Task: estimate the ML-DFT (r2SCAN) result for Ag1 Pd12 Sc2 Ti1 (C2/m).
Answer: elastic tensor component C66 83.1 GPa

Q: What does ML-DFT (r2SCAN) give for Rh3 Ti1 Zr2 (Immm)?
A: The elastic tensor component C66 is 80.0 GPa.